Estimates for ideal, clean interfaces

compound & theory & remark & ideal work of separation (W_sep) [J/m2] \\
\hline
BaHI (001)/ScAlN2 (110) [wurtzite (10-10)] junction & ML-predicted r²SCAN+rVV10 & - & 0.62 \\
SrCN2 (11-20)/tetragonal BaTiO3 (110) junction & ML-predicted r²SCAN+rVV10 & - & 1.13 \\
Sr3V2O8 (0001)/BeO (0001)A junction & ML-predicted r²SCAN+rVV10 & - & 2.25 \\
Pa-3 PdAs2(111) on R-3m RbDyS2(0001) & ML-predicted r²SCAN+rVV10 & this method failed a lab check: work of separation & 0.43 \\
Pd (110)/Tl2PtCl6 (110) junction & ML-predicted r²SCAN+rVV10 & this method failed a lab check: work of separation & 1.02 \\
HoHg (111)/LuIr2 (111) junction & ML-predicted r²SCAN+rVV10 & - & 4.13 \\
Pt (111)/V2MoO8 (010) junction & ML-predicted r²SCAN+rVV10 & this method failed a lab check: work of separation & 1.25 \\
Pm-3m YPd3(111) on Fddd TiGe2(010) & ML-predicted r²SCAN+rVV10 & - & 2.68 \\
VP (10-10)/Cu2ZnGeTe4 (100) junction & ML-predicted r²SCAN+rVV10 & this method failed a lab check: work of separation & 1.23 \\
Pm-3m LaZn(111) on I4/mmm TiAl3(001) & ML-predicted r²SCAN+rVV10 & - & 2.47 \\
CaF2 (111)/hexagonal ZnS (0001)A junction & ML-predicted r²SCAN+rVV10 & - & 0.31 \\
I4/mcm Ta2Si(101) on Cmcm ScGe(010) & ML-predicted r²SCAN+rVV10 & - & 2.93 \\
Fm-3m Rb2PbCl6(111) on P63/mmc CaIn2P2(0001) & ML-predicted r²SCAN+rVV10 & - & 1.88 \\
WC (11-20)/ScAl3 (100) junction & ML-predicted r²SCAN+rVV10 & - & 3.58 \\
LaZn (100)/Sm (0001) junction & ML-predicted r²SCAN+rVV10 & - & 2.08 \\
AlSb (111)B/BaMg2Bi2 (0001) junction & ML-predicted r²SCAN+rVV10 & - & 1.02 \\